These calculated values have been blurred a little, so none is exact

According to approximate HSE06, Si on Ga's site next to Si on Ga's site in β-Ga2O3 (space group C2/m) has an E_b for neutral defects (energy cost of separating the pair) of -0.78 eV.
According to approximate HSE06, the S-B pair (S_C–B_C) in cubic diamond (C) has an E_b for (B_C-S_C)[0] from B_C[−] + S_C[+] (energy cost of separating the pair) of 1.5 eV.